Estimated by a model fitted to DFT

When interstitial W atoms [+6] in HfO2 (monoclinic) is calculated with ML-r2SCAN, the hopping barrier for long-range diffusion is 2.37 eV.
When one As atom in place of a host Sc atom paired with substitutional Ca on the Sc site at nearest-neighbour distance in cubic Sc2O3 is calculated with surrogate HSE06, the association energy for As_Sc(-2) + Ca_Sc(-1) → As_Sc–Ca_Sc(-3) is -0.27 eV.